ML-r²SCAN+rVV10 predicts that EuGeS3 (space group P-1) has a formation energy of -1.26 eV per atom.
ML-r2SCAN gives SrCa3Y3Zr4Pt (space group P-42m, #111) a formation energy of -0.11 eV per atom.